Machine-learning estimates, not calculations

When an YPt2(110) (Fd-3m)/Te(10-10) (P3_121) stack is calculated with surrogate r²SCAN+rVV10 (remark: this method failed a lab check: work of separation), the work of separation is 1.91 J/m². When a Be(0001) (P6_3/mmc)/CuGaSe2(110) (I-42d) stack is calculated with surrogate r²SCAN+rVV10 (remark: this method failed a lab check: work of separation), the work of separation is 0.9 J/m². When a Ni3Sn4(001) (C2/m)/TmMg(100) (Pm-3m) stack is calculated with surrogate r²SCAN+rVV10, the work of separation is 2.85 J/m². When a Pd2Ge(10-10) (P-62m)/HfTe2(0001) (P-3m1) stack is calculated with surrogate r²SCAN+rVV10, the work of separation is 0.97 J/m². When a Ti5Te4(110) (I4/m)/Ta(100) (Im-3m) stack is calculated with surrogate r²SCAN+rVV10, the work of separation is 2.01 J/m². When Pm-3n Nb3Ge(100) on Pm-3m Cu3Au(110) is calculated with surrogate r²SCAN+rVV10, the work of separation is 3.81 J/m². When P4132 Ta3Al2C(110) on Pm-3n Mo3Ge(110) is calculated with surrogate r²SCAN+rVV10, the work of separation is 5.36 J/m². When a Hf(0001) coating on Li3PO4(010) is calculated with surrogate r²SCAN+rVV10 (remark: this method failed a lab check: a work of adhesion's change between two substrates), the work of separation is 0.84 J/m². We ran surrogate r²SCAN+rVV10 on P-6m2 ZrTe(10-11) on Cmcm Fe3Al2Si4(010) and found that its work of separation is 3.02 J/m². When a Dy(0001) (P6_3/mmc)/La2BiO2(101) (I4/mmm) stack is calculated with surrogate r²SCAN+rVV10, the work of separation is 2.08 J/m². We ran surrogate r²SCAN+rVV10 on a TbMg(111) (Pm-3m)/TiIr3(110) (Pm-3m) stack and found that its work of separation is 4.05 J/m². We ran surrogate r²SCAN+rVV10 on an YbPd(110) (Pm-3m)/RuO2(100) (P4_2/mnm) stack and found that its work of separation is 2.56 J/m². We ran surrogate r²SCAN+rVV10 on a Ba2ZrO4(001) (I4/mmm)/BaZrN2(001) (P4/nmm) stack and found that its work of separation is 1.45 J/m². We ran surrogate r²SCAN+rVV10 on Pm-3m Cu3Au(100) on P-6m2 NbN(10-11) and found that its work of separation is 3.31 J/m². When a CuAl2(110) (I4/mcm)/Ca4P2O(101) (I4/mmm) stack is calculated with surrogate r²SCAN+rVV10 (remark: this method failed a lab check: work of separation), the work of separation is 1.4 J/m². When a ZnGeP2(101) (I-42d)/Sr2B2O5(100) (P2_1/c) stack is calculated with surrogate r²SCAN+rVV10, the work of separation is 0.83 J/m².